Estimated by a model fitted to DFT

Compound & Symmetry & Case & Theory & Remark & Result \\
\hline
bixbyite In2O3 & - & pair made of W incorporated on the In sublattice and interstitial K & ML-predicted hybrid DFT (HSE06) & shallow levels aren't counted & (3+/2+) CTL above the VBM 2.49 eV \\
4H-CSi & - & pair made of F incorporated on the Si sublattice and Ti incorporated on the Si sublattice & surrogate hybrid DFT (HSE06) & shallow levels aren't counted & (+/0) CTL below the CBM 1.38 eV \\
zinc-blende AsGa & - & pair made of Cl incorporated on the As sublattice and interstitial H & ML-predicted hybrid DFT (HSE06) & - & Eb (Cl_{As}^2+ + H_{i}^- -> (Cl_{As}-H_{i})^+, isolated defects minus complex) 1.6 eV \\
wurtzite BeO & P63mc & As on O's site next to In on Be's site & ML-predicted hybrid DFT (HSE06) & - & Eb (As_{O}^+ + In_{Be}^+ -> (As_{O}-In_{Be})^2+, isolated defects minus complex) -0.18 eV \\
zinc-blende GaP & F-43m & pair made of Y incorporated on the Ga sublattice and a vacant P site & ML-hybrid DFT (HSE06) & - & Eb (Y_{Ga}^0 + Va_{P}^3+ -> (Y_{Ga}-Va_{P})^3+, isolated defects minus complex) 0.58 eV \\
calcium fluoride (CaF2) & Fm-3m & pair made of Hf incorporated on the Ca sublattice and a native F interstitial & ML-hybrid DFT (HSE06) & shallow levels aren't counted & (2+/+) CTL above the VBM 0.83 eV \\
anatase O2Ti & I41/amd & pair made of Re incorporated on the Ti sublattice and Te incorporated on the O sublattice & ML-estimated hybrid DFT (HSE06) & shallow levels aren't counted & (8+/7+) CTL above the VBM 0.62 eV \\
hexagonal GeO2 & - & pair made of As incorporated on the Ge sublattice and Ga incorporated on the Ge sublattice & ML-predicted hybrid DFT (HSE06) & shallow levels aren't counted & (+/0) CTL above the VBM 0.67 eV \\
monoclinic HfO2 & P21/c & K on Hf's site next to La on Hf's site & ML-estimated hybrid DFT (HSE06) & shallow levels aren't counted & (0/-) CTL above the VBM 1.14 eV \\
hafnium zirconium oxide (HfZrO4) & Pc & pair made of Mg incorporated on the Hf sublattice and Ti incorporated on the Zr sublattice, alloy with ordered site occupancy & ML-hybrid DFT (HSE06) & shallow levels aren't counted & (2-/3-) CTL above the VBM 4.19 eV \\
2H-Se2W & P63/mmc & pair made of Zr incorporated on the W sublattice and interstitial Na & surrogate hybrid DFT (HSE06) & - & Eb (Zr_{W}^- + Na_{i}^+ -> (Zr_{W}-Na_{i})^0, isolated defects minus complex) 0.48 eV \\
theta-Al2O3 & - & pair made of P incorporated on the O sublattice and interstitial N & ML-hybrid DFT (HSE06) & - & Eb (neutral defects, isolated defects minus complex) 2 eV \\